Neural-network predictions for real and hypothetical materials (not simulated directly):

Q: What does ML-DFT-r2SCAN give for MgSc6N2Se3 in C2/m?
A: The unscreened Drude plasma energy is 2.4 eV.

Task: estimate the ML-DFT-r2SCAN result for Au2Al10Mn5Ba8 in P-1.
Answer: unscreened Drude plasma energy 1.6 eV

Task: estimate the ML-DFT-r2SCAN result for Tb2Rh3Ni5 in Ibam.
Answer: unscreened Drude plasma energy 2.9 eV

Q: What does ML-DFT-r2SCAN give for F2V5 in C2/m?
A: The unscreened Drude plasma energy is 2.8 eV.

Q: What does ML-DFT-r2SCAN give for Mg8PdSi2 in C2/m?
A: The unscreened Drude plasma energy is 3.7 eV.

Task: estimate the ML-DFT-r2SCAN result for V3W2Mn3 in Immm.
Answer: unscreened Drude plasma energy 4.2 eV

Task: estimate the ML-DFT-r2SCAN result for IrMo3 in Pm-3m.
Answer: unscreened Drude plasma energy 6.4 eV

Task: estimate the ML-DFT-r2SCAN result for Pd2EuSe3 in P-3m1.
Answer: unscreened Drude plasma energy 1.9 eV

Task: estimate the ML-DFT-r2SCAN result for BaMgP2Al2 in P-3m1.
Answer: unscreened Drude plasma energy 2.7 eV

Q: What does ML-DFT-r2SCAN give for PdNiB in Pmn21?
A: The unscreened Drude plasma energy is 4.7 eV.

Q: What does ML-DFT-r2SCAN give for Ga2RuLa2 in C2/m?
A: The unscreened Drude plasma energy is 2.5 eV.

Task: estimate the ML-DFT-r2SCAN result for Ag10HfCs2Te14 in P63mc.
Answer: unscreened Drude plasma energy 1.6 eV

Task: estimate the ML-DFT-r2SCAN result for Tb2Y2MgMnGe4 in P6/mmm.
Answer: unscreened Drude plasma energy 1.9 eV

Task: estimate the ML-DFT-r2SCAN result for CuGaP in P-62m.
Answer: unscreened Drude plasma energy 4.8 eV

Task: estimate the ML-DFT-r2SCAN result for Ir6Zn3Nb12Mg2Ba12 in P-43m.
Answer: unscreened Drude plasma energy 1.7 eV

Task: estimate the ML-DFT-r2SCAN result for AuPtSb4 in P21/c.
Answer: unscreened Drude plasma energy 4.0 eV

Q: What does ML-DFT-r2SCAN give for PtRuY2Si4 in Amm2?
A: The unscreened Drude plasma energy is 4.7 eV.

Task: estimate the ML-DFT-r2SCAN result for Zr3As2P in P-3m1.
Answer: unscreened Drude plasma energy 5.4 eV

Task: estimate the ML-DFT-r2SCAN result for Te5As in C2/m.
Answer: unscreened Drude plasma energy 7.5 eV

Q: What does ML-DFT-r2SCAN give for Au5Ga8Mn3Ti3 in Pmm2?
A: The unscreened Drude plasma energy is 2.8 eV.

Q: What does ML-DFT-r2SCAN give for Zr2NiP2 in P63/mmc?
A: The unscreened Drude plasma energy is 2.5 eV.

Task: estimate the ML-DFT-r2SCAN result for RhCuMg6 in R-3m.
Answer: unscreened Drude plasma energy 6.4 eV

Task: estimate the ML-DFT-r2SCAN result for YZn2Sb2 in Ibam.
Answer: unscreened Drude plasma energy 3.9 eV

Task: estimate the ML-DFT-r2SCAN result for MnZrGe in P4/nmm.
Answer: unscreened Drude plasma energy 2.7 eV